# Output of a DFT surrogate for materials that may not exist

Q: What does ML-r2SCAN give for a (11-23)-oriented surface of CsZn4As3 (R-3m, No. 166)?
A: The surface energy per unit area is 0.34 J m⁻².

Task: estimate the ML-r2SCAN result for the (11-22) surface of Au3Al (P63/mmc).
Answer: surface energy per unit area 0.91 J m⁻²

Q: What does ML-r2SCAN+rVV10 give for a (10-14)-oriented surface of NdHoO3 (R-3c, No. 167)?
A: The surface energy per unit area is 1.36 J m⁻².

Q: What does ML-r2SCAN give for a (100)-oriented surface of LaPt4Sn12 (Im-3, No. 204)?
A: The surface energy per unit area is 0.80 J m⁻².